Estimates for ideal, clean interfaces

P-6m2 TaN(11-20) on Im-3m K(111) by ML-predicted r2SCAN+rVV10 => work of separation 1.2 J/m²
cubic K2SnCl6(111)/hexagonal K3Bi(0001) by ML-predicted r2SCAN+rVV10 => work of separation 0.7 J/m²
tetragonal ZrH2(101)/cubic BAs(111)B by ML-predicted r2SCAN+rVV10 (remark: this method failed a lab check: work of separation) => work of separation 2.2 J/m²
SiC(111)B [F-43m]/hexagonal LiO(0001) by ML-predicted r2SCAN+rVV10 => work of separation 3.5 J/m²
I41/a SrWO4(001) on P42/nmc HfO2(100) by ML-predicted r2SCAN+rVV10 => work of separation 1 J/m²
CsCl-type PrHg(111)/hexagonal BeO(0001)A by ML-predicted r2SCAN+rVV10 (remark: this method failed a lab check: work of separation) => work of separation 2 J/m²
hexagonal TiB2(10-12)/cubic ScNiSb(110) by ML-predicted r2SCAN+rVV10 (remark: this method failed a lab check: work of separation) => work of separation 2.7 J/m²
bcc Cr(100)/cubic CdTe(110) by ML-predicted r2SCAN+rVV10 (remark: this method failed a lab check: work of separation) => work of separation 1.2 J/m²